Surrogate-model predictions

ML-estimated HSE06 hybrid DFT predicts that Ni hopping between interstitial positions in HfO2 [Pca21] (polar orthorhombic, q = +1) has a migration barrier of 1.74 eV.